Ga4S5 (C2/c, #15); ML-DFT (r2SCAN); predicted least direct gap 2.28 eV
AlHgAcSe4 (Imma, #74); ML-r2SCAN+SOC; valence spin splitting coefficient α 0.0000 eV Å
TbGdH2Se2 (P-1); ML-r2SCAN+SOC (remark: 4f levels left out); r2SCAN gap with the coupling 1.86 eV
ordered Mg0.25Cd0.75S (P-43m, #215), S monovacancy, under the most favorable growth conditions for the defect; ML-r2SCAN+rVV10 with HSE06 band edges (remark: further charges may be stable); formation energy with Fermi level at valence band top (charge 0) 1.69 eV
ordered EuSi0.25Ge1.75Ni (Cmcm, #63); ML-DFT (r2SCAN); states at Fermi level with spin-orbit coupling 0.93 per eV per atom
NiSiO3 (R-3), (10-14) surface, from the bulk band edges; ML-r2SCAN+U; electron affinity 3.35 eV
BiY4LaO10 (Cmcm, #63); ML-r2SCAN and HSE06; highest polar longitudinal frequency 675 cm-1
BaCaVO(SbO4)2 (P21/c), (100) surface; ML-r2SCAN+U; predicted gap at face 1.32 eV